Output of a DFT surrogate for possibly hypothetical materials

Calculations on GaPtBa<sub>2</sub>O<sub>2</sub> (P-6c2) with ML-r2SCAN yield a plasma frequency of 3.03 eV.
With ML-r2SCAN, we obtain for ZnIrSr<sub>2</sub> (Amm2) a plasma frequency of 3.30 eV.